Estimated by a model fitted to DFT

formula & theory & remark & separation work [J/m2] \\
\hline
Pt2Si(100)/LaInO3(100) interface & ML-predicted r²SCAN+rVV10 & this method failed a lab check: work of separation & 1.65 \\
Hf5Te4(110)/As(0001) interface & ML-predicted r²SCAN+rVV10 & - & 0.66 \\
Be(10-10)/Bi2O2Te(101) interface & ML-predicted r²SCAN+rVV10 & this method failed a lab check: work of separation & 1.13 \\
Pnnm CuSe2(010) on Fd-3m LuIr2(110) & ML-predicted r²SCAN+rVV10 & - & 2.99 \\
Ti5Si3(10-11)/YSi(010) interface & ML-predicted r²SCAN+rVV10 & - & 2.56 \\
Fd-3m LiGa(111) on I4/mcm Cr5B3(112) & ML-predicted r²SCAN+rVV10 & - & 2.67 \\
Fm-3m Li2Te(110) on P-4m2 AlInP2(112) [zincblende (110)] & ML-predicted r²SCAN+rVV10 & - & 0.42 \\
Fm-3m Ca(111) on Pmmn TaNi3(100) & ML-predicted r²SCAN+rVV10 & - & 2.64 \\
cubic C(100)/LiC(101) interface & ML-predicted r²SCAN+rVV10 & - & 1.13 \\
SnTe(111)/ZnTe(111)B interface & ML-predicted r²SCAN+rVV10 & - & 0.6 \\
TaSe3(10-2)/Rb2SnCl6(100) interface & ML-predicted r²SCAN+rVV10 & this method failed a lab check: work of separation & 0.17 \\
4H SiC(11-20)/MgTi2O5(110) interface & ML-predicted r²SCAN+rVV10 & - & 2.29 \\
Ta2C(10-10)/SrSi6N8(100) interface & ML-predicted r²SCAN+rVV10 & this method failed a lab check: work of separation & 4.01 \\
Ni3Se2(01-12)/CoGa(110) interface & ML-predicted r²SCAN+rVV10 & - & 1.61 \\
Nb(111)/Ni(100) interface & ML-predicted r²SCAN+rVV10 & - & 4.5 \\
C2/m NbAs2(20-1) on Fm-3m Rb2Se(110) & ML-predicted r²SCAN+rVV10 & this method failed a lab check: work of separation & 0.62 \\